ML-r2SCAN with HSE06 band edges predicts that a Zn antisite on the Cu site in ZnCu2O2 (space group I41/amd, #141) (remark: further charges may be stable) has a transition level ε(+1/0) measured from the VBM of 1.8 eV. ML-HSE gives an In monovacancy in Cd3InGaO6 (space group R3m, #160) (remark: further charges may be stable) a transition level ε(+1/0) measured from the VBM of 1.0 eV. ML-r2SCAN with HSE06 band edges predicts that interstitial Ni in MgNi3O4 (space group P63mc, #186) (remark: further charges may be stable) has a transition level ε(+1/0) measured from the VBM of 2.7 eV. ML-HSE predicts that H in an interstitial position in YWB4 (space group Pbam, #55) (remark: further charges may be stable) has a transition level ε(+1/0) measured from the VBM of 0.4 eV. ML-HSE gives O on As's site in CdAs2 (space group I4122) (remark: further charges may be stable) a transition level ε(+1/0) measured from the VBM of 0.9 eV. ML-HSE predicts that interstitial N in C36H26N8 (space group P-1) (remark: further charges may be stable) has a transition level ε(+1/0) measured from the VBM of 0.7 eV. ML-r2SCAN with HSE06 band edges gives interstitial S in ZnIn2S4 (space group I212121, #24) (remark: further charges may be stable) a transition level ε(+1/0) measured from the VBM of 0.8 eV. ML-r2SCAN+rVV10 with HSE06 band edges predicts that interstitial N in C6H8N2 (space group P21/c, #14) (remark: further charges may be stable) has a transition level ε(+1/0) measured from the VBM of 0.9 eV. ML-HSE gives Ga incorporated on the Se sublattice in Te2Se (space group P63mc, #186) (remark: further charges may be stable) a transition level ε(+1/0) measured from the VBM of 0.6 eV. ML-r2SCAN+rVV10 with HSE06 band edges predicts that interstitial In in SrIn2Se4 (space group Fddd, #70) (remark: further charges may be stable) has a transition level ε(+1/0) measured from the VBM of 2.5 eV. ML-HSE gives N on Al's site in InAl7N8 (space group Cm) (remark: further charges may be stable) a transition level ε(+1/0) measured from the VBM of 2.0 eV. ML-HSE predicts that interstitial Cd in Cd4BeSe5 (space group I-4, #82) (remark: further charges may be stable) has a transition level ε(+1/0) measured from the VBM of 1.9 eV. ML-DD-RSH-CAM gives Cu incorporated on the In sublattice in Ba2BiInSe5 (space group Cmc21, #36) (remark: further charges may be stable) a transition level ε(+1/0) measured from the VBM of 0.0 eV. ML-r2SCAN with HSE06 band edges predicts that a S monovacancy in MgHg2S3 (space group Cc, #9) (remark: further charges may be stable) has a transition level ε(+1/0) measured from the VBM of 1.3 eV. ML-r2SCAN with HSE06 band edges gives vanadium incorporated on the Ca sublattice in alpha-CaF2 (remark: further charges may be stable) a transition level ε(+1/0) measured from the VBM of 6.0 eV. ML-r2SCAN with HSE06 band edges gives Cl incorporated on the O sublattice in PdH2S4O14 (space group P21/c, #14) (remark: further charges may be stable) a transition level ε(+1/0) measured from the VBM of 1.7 eV. ML-r2SCAN+rVV10 with HSE06 band edges predicts that F incorporated on the O sublattice in MoO3 (space group P21/m, #11) (remark: further charges may be stable) has a transition level ε(+1/0) measured from the VBM of 2.2 eV. ML-DD-RSH-CAM predicts that I incorporated on the Se sublattice in AsSe2 (space group C2, #5) (remark: further charges may be stable) has a transition level ε(+1/0) measured from the VBM of 1.3 eV. ML-r2SCAN with HSE06 band edges predicts that F incorporated on the O sublattice in BaNpO4 (space group Pbcm, #57) (remark: further charges may be stable) has a transition level ε(+1/0) measured from the VBM of 2.2 eV. ML-r2SCAN with HSE06 band edges predicts that an O monovacancy in TiSn9O20 (space group C2/m, #12) (remark: further charges may be stable) has a transition level ε(+1/0) measured from the VBM of 2.5 eV. ML-HSE predicts that a Ge antisite on the Cu site in Cu2HgGeS4 (space group I-42m, #121) (remark: further charges may be stable) has a transition level ε(+1/0) measured from the VBM of 1.1 eV. ML-DD-RSH-CAM predicts that Te incorporated on the Sb sublattice in BaSb2B2O7 (space group R32, #155) (remark: further charges may be stable) has a transition level ε(+1/0) measured from the VBM of 3.8 eV. ML-HSE predicts that a C antisite on the Li site in Li2MgCO4 (space group I-42m, #121) (remark: further charges may be stable) has a transition level ε(+1/0) measured from the VBM of 4.2 eV. ML-HSE gives Ge incorporated on the Ta sublattice in Sc2TaAs3O12 (space group P-1, #2) (remark: further charges may be stable) a transition level ε(+1/0) measured from the VBM of 1.2 eV. ML-HSE predicts that Cl incorporated on the S sublattice in Ga2S3 (space group R3m, #160) (remark: further charges may be stable) has a transition level ε(+1/0) measured from the VBM of 2.2 eV. ML-HSE predicts that In incorporated on the Cd sublattice in MgBeCdHgSe4 (space group I-42d, #122) (remark: further charges may be stable) has a transition level ε(+1/0) measured from the VBM of 2.1 eV. ML-r2SCAN with HSE06 band edges gives interstitial Sb in NaSbS2 (space group C2/c, #15) (remark: further charges may be stable) a transition level ε(+1/0) measured from the VBM of 0.5 eV. ML-HSE predicts that Cr incorporated on the Be sublattice in BeSiAsP (space group I212121, #24) (remark: further charges may be stable) has a transition level ε(+1/0) measured from the VBM of 0.5 eV. ML-DD-RSH-CAM gives Cl incorporated on the S sublattice in RbPt2S3 (space group R-3m, #166) (remark: further charges may be stable) a transition level ε(+1/0) measured from the VBM of 1.3 eV. ML-HSE predicts that F on O's site in MgO (space group Fm-3m) (remark: further charges may be stable) has a transition level ε(+1/0) measured from the VBM of 6.4 eV. ML-HSE predicts that interstitial O in K4WO5 (space group P-1, #2) (remark: further charges may be stable) has a transition level ε(+1/0) measured from the VBM of 0.9 eV. ML-r2SCAN with HSE06 band edges gives Cl incorporated on the O sublattice in HfV2O7 (space group Pa-3, #205) (remark: further charges may be stable) a transition level ε(+1/0) measured from the VBM of 3.1 eV.